ML-r2SCAN gives monoclinic W2FeAg8 in No. 12 a maximum ρλ over the transport axes of 29.8 ×10⁻¹⁶ Ω m².
ML-r2SCAN predicts that orthorhombic CuSi in No. 59 has a maximum ρλ over the transport axes of 23.7 ×10⁻¹⁶ Ω m².
ML-r2SCAN gives rhombohedral Y2Ga2Al3 in No. 148 a maximum ρλ over the transport axes of 24.8 ×10⁻¹⁶ Ω m².
ML-r2SCAN+rVV10 predicts that monoclinic K3YTh2Te6 in No. 12 has a maximum ρλ over the transport axes of 89 ×10⁻¹⁶ Ω m².
ML-r2SCAN+rVV10 predicts that trigonal VCu5SeS6 in No. 164 has a maximum ρλ over the transport axes of 61 ×10⁻¹⁶ Ω m².
ML-r2SCAN predicts that tetragonal Y6Zr3Cu5Pd2Au in No. 121 has a maximum ρλ over the transport axes of 39.5 ×10⁻¹⁶ Ω m².
ML-r2SCAN predicts that Tm13In3Sn3 in Amm2 has a maximum ρλ over the transport axes of 67 ×10⁻¹⁶ Ω m².
ML-r2SCAN gives hexagonal PaMo13Sb9 in No. 187 a maximum ρλ over the transport axes of 42.5 ×10⁻¹⁶ Ω m².
ML-r2SCAN predicts that tetragonal Pd4Rh4Mg in No. 139 has a maximum ρλ over the transport axes of 10.1 ×10⁻¹⁶ Ω m².
ML-r2SCAN gives monoclinic Mg6PdZn5 in No. 10 a maximum ρλ over the transport axes of 13.7 ×10⁻¹⁶ Ω m².
ML-r2SCAN predicts that tetragonal Ca6YbTa3In3 in No. 107 has a maximum ρλ over the transport axes of 76 ×10⁻¹⁶ Ω m².
ML-r2SCAN predicts that orthorhombic Cu3Ag3Hf2 in No. 38 has a maximum ρλ over the transport axes of 24.5 ×10⁻¹⁶ Ω m².
ML-r2SCAN predicts that orthorhombic Zr12Ta9Zn10Ga14 in No. 59 has a maximum ρλ over the transport axes of 50 ×10⁻¹⁶ Ω m².
ML-r2SCAN predicts that hexagonal Sm6NiSn2H10 in No. 190 has a maximum ρλ over the transport axes of 75 ×10⁻¹⁶ Ω m².
ML-r2SCAN predicts that rhombohedral Sc4Rh2Cu in No. 166 has a maximum ρλ over the transport axes of 14.8 ×10⁻¹⁶ Ω m².
ML-r2SCAN gives Zr4SnC2As in P-6m2 a maximum ρλ over the transport axes of 74 ×10⁻¹⁶ Ω m².